La2CuYS5 [Cmc2_1], point defect Ga_Cu by ML-r2SCAN+rVV10 with HSE06 band edges (remark: further charges may be stable) → (+/0) defect level above the top of the valence band 1.2 eV
InSbS [Pnma], point defect S_i by ML-DD-RSH-CAM (remark: further charges may be stable) → (+/0) defect level above the top of the valence band 0.4 eV
Ca6PN [I-42m] by ML-r2SCAN+rVV10 → formation energy -0.7 eV per atom
a-(WO3)0.693(La2O3)0.307 by ML-r2SCAN+rVV10 (remark: a learned potential made the glass) → mass per unit volume 6.3 g/cc
Ir (iridium) [Fm-3m], isolated Al solute atom by ML-r2SCAN → dissolution energy from the elemental solute -1.7 eV
Sc2IrGa(210) surface [P4/mmm] by ML-RPBE → RPBE ΔE_ads(*C) 1.9 eV
a-(TiO2)0.41(SrO)0.29(SiO2)0.3 by an ML model of a learned potential → density (d) 3.8 g/cc
YPtSb (110) covered by La2O2Te (102) by ML-r2SCAN+rVV10 with HSE06 band edges → barrier height for holes going from La2O2Te to YPtSb -1.6 eV
Ca4GaSi4Ge2Sb5As [C2/m] by ML-r2SCAN → B0 50 GPa
amorphous Si12Te59S29 by ML-r2SCAN+rVV10 (remark: a learned potential made the glass) → modulus of elasticity 17 GPa
Tm5Cu14Ge10Ir4Pt10 [P4/mbm] by ML-r2SCAN → formation energy -0.6 eV per atom
Ge14H18Cl2N2Pt [P2_1/c] by ML-r2SCAN+rVV10 → formation energy -0.1 eV per atom